Estimated by a model fitted to DFT

Within estimated hybrid DFT (HSE06), the Se_Si–Fe_i complex in Si (remark: shallow levels aren't counted) is found to have a trap level Et − Ev (0/+) of 0.76 eV.
Sb migration by the vacancy mechanism in Ti (space group P63/mmc) (hcp, on Ti's site, paired with a vacancy of Ti) was studied in ML-estimated DFT (r2SCAN), where its migration barrier equals 0.76 eV.
Within ML-predicted hybrid DFT (HSE06), the Mg_In–S_As complex in CuAu-I ordered In0.5Ga0.5As (space group P-4m2, tetragonal) (ordered alloy) is found to have a pair binding energy (> 0 is attractive) for neutral defects of 1.18 eV.
Within surrogate hybrid DFT (HSE06), the As_N–Ga_Al complex in AlN is found to have a pair binding energy (> 0 is attractive) for (As_N-Ga_Al)^3+ from As_N^3+ + Ga_Al^0 of 0.4 eV.
Within ML-estimated DFT (r2SCAN), Ba_i migration in β-Ga2O3 (space group C2/m, monoclinic) (q = +2) is found to have a migration barrier of 0.78 eV.
The Na_Hf–Si_Hf complex in ferroelectric orthorhombic HfO2 was studied in surrogate hybrid DFT (HSE06), where its pair binding energy (> 0 is attractive) for Fermi level in the middle of the gap equals 0.86 eV.
Cd migration by the interstitial mechanism in GaAs (space group F-43m) (zinc-blende, charge +2) was studied in ML-DFT (r2SCAN), where its migration barrier equals 0.52 eV.
Within ML-DFT (r2SCAN), Zn migration by the interstitial mechanism in Al2O3 (space group R-3c) (corundum, charge 0) is found to have a migration barrier of 1.42 eV.
Within ML-hybrid DFT (HSE06), the Hf_La–Li_i complex in hexagonal La2O3 (space group P-3m1, trigonal) is found to have a pair binding energy (> 0 is attractive) for neutral defects of 0.67 eV.
B on Si's site next to a vacancy of Si in α-quartz SiO2 (space group P3221) was studied in estimated hybrid DFT (HSE06), where its pair binding energy (> 0 is attractive) for (B_Si-V_Si)^4- from B_Si^- + V_Si^3- equals -1.23 eV.
Within ML-hybrid DFT (HSE06), As on B's site next to Sc on B's site in h-BN (space group P63/mmc) (remark: shallow levels aren't counted) is found to have a trap level Et − Ev (2-/-) of 5.24 eV.
The La_Ce–Y_Ce complex in ceria (CeO2) (space group Fm-3m, cubic) was studied in surrogate hybrid DFT (HSE06), where its pair binding energy (> 0 is attractive) for (La_Ce-Y_Ce)^0 from La_Ce^- + Y_Ce^+ equals 0.79 eV.
Within ML-hybrid DFT (HSE06), the F_O–Te_O complex in rutile SnO2 (space group P42/mnm, tetragonal) is found to have a pair binding energy (> 0 is attractive) for Fermi level at the conduction band minimum of 0.41 eV.
Re_i migration in tetragonal SnO (space group P4/nmm, tetragonal) (q = +3) was studied in estimated DFT (r2SCAN), where its migration barrier equals 1.24 eV.
La on Hf's site next to Zn on Zr's site in HfZrO4 (space group Pc) (an ordered alloy) was studied in ML-hybrid DFT (HSE06), where its pair binding energy (> 0 is attractive) for (La_Hf-Zn_Zr)^- from La_Hf^- + Zn_Zr^0 equals 0.96 eV.
Within estimated DFT (r2SCAN), Ge_i migration in rhombohedral LaAlO3 (space group R-3c, rhombohedral) (q = -2) is found to have a migration barrier of 1.13 eV.